{"formula": "Sn2BaO3", "sg": "#164", "xc": "ML-r²SCAN + SOC", "CB spin splitting [meV]": 0.0}
{"formula": "K2RbNa3In2Cl12", "sg": "P-4", "xc": "ML-r²SCAN + SOC", "CB spin splitting [meV]": 0.0}
{"formula": "Na3CsCl4", "sg": "#65", "xc": "ML-r²SCAN + SOC", "CB spin splitting [meV]": 0.0}
{"formula": "ZnCdTeSe", "sg": "#160", "xc": "ML-r²SCAN + SOC", "CB spin splitting [meV]": 0.0}
{"formula": "BiSb3O9", "sg": "#2", "xc": "ML-r²SCAN + SOC", "CB spin splitting [meV]": 0.0}
{"formula": "BeLiAsO4", "sg": "#82", "xc": "ML-r²SCAN + SOC", "CB spin splitting [meV]": 0.0}
{"formula": "Zr3Ag2I2Cl12", "sg": "P-3m1", "xc": "ML-r²SCAN + SOC", "CB spin splitting [meV]": 0.0}
{"formula": "Ge2F4", "sg": "P21/c", "xc": "ML-r²SCAN + SOC", "CB spin splitting [meV]": 0.0}
{"formula": "Al6Ca4O12S", "sg": "#217", "xc": "ML-r²SCAN + SOC", "CB spin splitting [meV]": 0.0}
{"formula": "Sc4K9CsTe11", "sg": "#145", "xc": "ML-r²SCAN + SOC", "CB spin splitting [meV]": 0.2}
{"formula": "Tl3K3Sb4I12Br6", "sg": "#164", "xc": "ML-r²SCAN + SOC", "CB spin splitting [meV]": 0.0}
{"formula": "Sn2MgLi2S6", "sg": "#12", "xc": "ML-r²SCAN + SOC", "CB spin splitting [meV]": 0.0}
{"formula": "NiZnSrO3", "sg": "#12", "xc": "ML-r²SCAN + SOC", "CB spin splitting [meV]": 0.0}
{"formula": "Sr16H18Pb8N18O15", "sg": "#148", "xc": "ML-r²SCAN + SOC", "CB spin splitting [meV]": 0.0}
{"formula": "RbV2O4(IO3)3", "sg": "Ima2", "xc": "ML-r²SCAN + SOC", "CB spin splitting [meV]": 0.1}
{"formula": "SnRbKSe3", "sg": "#12", "xc": "ML-r²SCAN + SOC", "CB spin splitting [meV]": 0.0}
{"formula": "GaNaTl2O3", "sg": "#67", "xc": "ML-r²SCAN + SOC", "CB spin splitting [meV]": 0.0}
{"formula": "Sr2OSe", "sg": "#198", "xc": "ML-r²SCAN + SOC", "CB spin splitting [meV]": 0.0}
{"formula": "SnPb2S4", "sg": "#12", "xc": "ML-r²SCAN + SOC", "CB spin splitting [meV]": 0.0}
{"formula": "AuAgFr2I6", "sg": "#139", "xc": "ML-r²SCAN + SOC", "CB spin splitting [meV]": 0.0}
{"formula": "Li10Rb3NCl10", "sg": "#4", "xc": "ML-r²SCAN + SOC", "CB spin splitting [meV]": 0.0}
{"formula": "NaCs2PO4", "sg": "#36", "xc": "ML-r²SCAN + SOC", "CB spin splitting [meV]": 0.0}
{"formula": "Os2Rb3Cl9", "sg": "#194", "xc": "ML-r²SCAN + SOC", "CB spin splitting [meV]": 0.0}
{"formula": "ThCeO4", "sg": "#141", "xc": "ML-r²SCAN + SOC", "CB spin splitting [meV]": 0.0}
{"formula": "Al4Ca5Sb2As6", "sg": "#4", "xc": "ML-r²SCAN + SOC", "CB spin splitting [meV]": 0.2}
{"formula": "C2H8N8Zn6Sr", "sg": "#2", "xc": "ML-r²SCAN + SOC", "CB spin splitting [meV]": 0.0}
{"formula": "NaK3As2P6", "sg": "#82", "xc": "ML-r²SCAN + SOC", "CB spin splitting [meV]": 0.2}
{"formula": "Pd2Y2O5", "sg": "#216", "xc": "ML-r²SCAN + SOC", "CB spin splitting [meV]": 0.0}
{"formula": "Al2CrF12", "sg": "#1", "xc": "ML-r²SCAN + SOC", "CB spin splitting [meV]": 0.2}
{"formula": "CdSr2P2", "sg": "#36", "xc": "ML-r²SCAN + SOC", "CB spin splitting [meV]": 0.0}
{"formula": "Sc2SrS4", "sg": "#62", "xc": "ML-r²SCAN + SOC", "CB spin splitting [meV]": 0.0}
{"formula": "MgK2RbH5", "sg": "#140", "xc": "ML-r²SCAN + SOC", "CB spin splitting [meV]": 0.0}